Machine-learning estimates, not calculations

orthorhombic ScGe (010) on a rhombohedral RbSmS2 (11-20) substrate by ML-r²SCAN+rVV10 (remark: this method failed a lab check: work of separation) => ideal work of separation 1.02 J/m2
I4/mmm Pt2Si(100) on R-3m Ba3As2O8(0001) by ML-r²SCAN+rVV10 (remark: this method failed a lab check: work of separation) => ideal work of separation 0.45 J/m2
tetragonal Zr9S2 (101) on a hexagonal AlN (11-20) substrate by ML-r²SCAN+rVV10 (remark: this method failed a lab check: work of separation) => ideal work of separation 2.4 J/m2
cubic ScPt (111) on a hexagonal TaSi2 (0001) substrate by ML-r²SCAN+rVV10 => ideal work of separation 3.6 J/m2
cubic Laves phase YPt2 (110) on a cubic YIr2 (110) substrate by ML-r²SCAN+rVV10 => ideal work of separation 4.45 J/m2
Ruddlesden-Popper Ba2ZrS4 (001) on a tetragonal Y2Ge2O7 (001) substrate by ML-r²SCAN+rVV10 => ideal work of separation 0.81 J/m2
Pnma NiGe(001) on C2/m TaSb2(001) by ML-r²SCAN+rVV10 => ideal work of separation 2.64 J/m2
face-centered cubic Ni (100) on a cubic YPd3 (111) substrate by ML-r²SCAN+rVV10 => ideal work of separation 3.44 J/m2
Pm-3m Sr3SnO(100) on P63/mcm Ti5Si3(10-10) by ML-r²SCAN+rVV10 => ideal work of separation 1.92 J/m2
cubic RuAl (100) on a tetragonal Mo3B2 (201) substrate by ML-r²SCAN+rVV10 => ideal work of separation 5.54 J/m2
monoclinic Ir4Si5 (001) on a tetragonal Zr3GeO8 (101) substrate by ML-r²SCAN+rVV10 (remark: this method failed a lab check: work of separation) => ideal work of separation 2.24 J/m2
orthorhombic ZrSi (010) on an orthorhombic Mo2C (010) substrate by ML-r²SCAN+rVV10 => ideal work of separation 3.72 J/m2
cubic TiIr3 (111) on a rhombohedral Ni3C (11-23) substrate by ML-r²SCAN+rVV10 => ideal work of separation 4.8 J/m2
P4/mbm Nb3Si2(100) on P213 RuSi(110) by ML-r²SCAN+rVV10 (remark: this method failed a lab check: work of separation) => ideal work of separation 4.44 J/m2
rutile RuO2 (100) on a γ′-Cu3Al (100) substrate by ML-r²SCAN+rVV10 => ideal work of separation 2.6 J/m2
trigonal Si3N4 (10-10) on a rhombohedral Ba3As2O8 (01-12) substrate by ML-r²SCAN+rVV10 => ideal work of separation 2.23 J/m2